Surrogate-model predictions

[ML-estimated HSE06] tetragonal SrTiO3, Mo at a Sr site next to S substituting for O (remark: shallow levels aren't counted): ε(+6/+5) above the valence band maximum = 1.25 eV